Neural-network predictions

[ML-r2SCAN+rVV10 with HSE06 band edges] Y3GaO6(110) [Cmc21] contacted by WSi2(101) [I4/mmm] (remark: this method failed a lab check): barrier height ΦBn = 1.80 eV
[ML-r2SCAN+U and HSE06] güggenite (Cu2MgO3): high-frequency dielectric constant = 4.69
[ML-r2SCAN, without spin-orbit coupling, over all directions] SbAlO3 in No. 26: effective mass of electrons = 0.64 m0
[ML-HSE06 hybrid DFT] TmBi9Mo6Se14S3 in No. 194 (remark: 4f levels left out): predicted energy band gap = 0.78 eV
[ML-r2SCAN+U] TaTi3Bi3As2O18 in No. 15: modulus of elasticity in shear = 71 GPa
[ML-HSE06 + spin-orbit coupling] In0.1875Ga0.8125P/Hg0.625Zn0.375S heterostructure, (110) orientation, at the in-plane lattice constant of Ge (remark: this method failed a lab check): CBM of Hg0.625Zn0.375S relative to In0.1875Ga0.8125P = -1.11 eV
[ML-HSE06 hybrid DFT] Y2AcInS6 in No. 146: high-frequency dielectric constant = 5.80
[ML-r2SCAN meta-GGA] Fe3Co2Ru3Pt2 in No. 166, (0001)-oriented surface: surface energy σ = 1.52 J/m²
[ML-r2SCAN meta-GGA] V3Ir in No. 223, paired Ir-on-V and V-on-Ir antisites, charge: 0: ΔE for site exchange of a nearby atom pair = 1.64 eV
[ML-RPBE] AuSi in No. 62, (011)-oriented surface: work function Φ = 4.58 eV
[ML-HSE06 + spin-orbit coupling] In0.0625Al0.4375Ga0.5N/Al0.25Ga0.75N heterostructure, (0001) orientation, at the in-plane lattice constant of GaN (remark: this method failed a lab check): VBM of In0.0625Al0.4375Ga0.5N relative to Al0.25Ga0.75N = -0.05 eV
[ML-r2SCAN+rVV10] CdCN2(01-12) [R-3m]/Bi2Te2S(0001) [R-3m] interface (remark: this method failed a lab check): interfacial work of separation = 0.33 J/m²
[ML-GGA-PBEsol] CaCuAl2 in No. 123: incompressibility = 62 GPa
[ML-r2SCAN+U] Li2CeFe2O6 in No. 166: formation enthalpy = -2.30 eV/atom
[ML-r2SCAN+rVV10 with HSE06 band edges] Ru(0001) on top of ZrO2-ended BaZrO3(001): barrier height ΦBn = 1.79 eV
[ML-r2SCAN meta-GGA] Zr5C3N2 in No. 166: modulus of elasticity in shear = 181 GPa